# ML estimates for known or invented materials

* La4Ge3 (space group I-43d): ML-r2SCAN+rVV10 Young's modulus 80 GPa
* CaPtNiGa2 (space group I-4m2): ML-r²SCAN Young's modulus 80 GPa